* FeIn(BO3)2 in No. 148: ML-HSE06 electronic permittivity 3.8
* Rb2ZrAs2 in No. 115: ML-r2SCAN electronic permittivity 6.9